## Mo3Ag on top of amorphous HfO2, with 7 O/nm² at the interface
ML-DFT-r2SCAN results
remark: a learned potential made the glass
work of separation W_sep without relaxation: 2.6 J m⁻²

## crystalline Zr3WC4 on amorphous ZrO2
ML-DFT-r2SCAN results
remark: a learned potential made the glass
work of separation W_sep without relaxation: 2.0 J m⁻²